These calculated values have been blurred a little, so none is exact

Calculations on a C_O substitution next to a Li_i interstitial in m-HfO2 with approximate HSE06 (remark: the host may rearrange around C_O–Li_i(+7); C_O–Li_i(+7) may not be converged; C_O–Li_i(+5) may not be converged) yield a E_C − ε(+7/+5) of 3.66 eV.